ML-r²SCAN predicts that monoclinic CaCuTe3Y [P21/m] has a formation enthalpy of -1.36 eV/atom.
ML-r2SCAN+rVV10 gives Ti3GeN [Pm-3m] a formation enthalpy of -1.13 eV/atom.
ML-HSE predicts that tetragonal Ge2HfSe6 [P42/mnm] has a formation enthalpy of -0.61 eV/atom.
ML-r2SCAN+rVV10 predicts that triclinic BInSe5Sn [P-1] has a formation enthalpy of -0.37 eV/atom.
ML-r²SCAN gives monoclinic Ca4Pd4Si3 [C2/c] a formation enthalpy of -0.81 eV/atom.
ML-GGA-PBEsol predicts that BaPtZn3 [Pm-3m] has a formation enthalpy of -0.41 eV/atom.
ML-r2SCAN+rVV10 predicts that cubic Ba3Bi4 [P213] has a formation enthalpy of -0.94 eV/atom.
ML-r2SCAN+rVV10 gives hexagonal BaMo6S3Te3 [P-6] a formation enthalpy of -0.78 eV/atom.